Values estimated by a neural network for real and hypothetical materials:

ML-r2SCAN run on a-InGeMgZnOx (In:Ge:Mg:Zn = 46:25:24:5) (remark: a learned potential made the glass) finished: static dielectric constant = 12.8
ML-r2SCAN+rVV10 with HSE06 band edges run on face-centered cubic Al(110)/rhombohedral BaSiF6(11-20) interface (remark: this method failed a lab check) finished: ΦBn = 3.27 eV
ML-r2SCAN run on Zr in P6_3/mmc, dilute-limit Mg incorporation finished: solution enthalpy referenced to the pure solute element = 0.23 eV
ML-r2SCAN+U run on Sr4Be2GeSi3O14 in P-1 finished: estimated band gap Eg = 5.20 eV
ML-r2SCAN and r2SCAN+rVV10 run on Ba2ZnP2 in Ibam finished: εs = 20.6
ML-r2SCAN+rVV10 with HSE06 band edges run on VSe2–1L-SnS2 interface (remark: this method failed a lab check) finished: ΦBn = 0.35 eV
an ML model of a dielectric-dependent hybrid + SOC run on Pb0.5Sr0.5HfO3/Pb0.5Ba0.5HfO3 heterostructure on a (001) LaAl0.25Sc0.75O3 substrate (remark: this method failed a lab check) finished: conduction-band edge of the second layer above that of the first layer = -0.36 eV
ML-HSE06 run on C13H18N4O3(110) in C2/c, from the bulk band edges finished: ionization energy = 5.97 eV